ML estimates for real and hypothetical materials (not first-principles results)

- BiHfSe2 (bismuth hafnium selenide) in P21/c, #14: ML-r2SCAN+rVV10 (remark: probably metallic, and in good metals electrons carry most of the heat) lower limit of lattice thermal conductivity 0.362 W/(m K)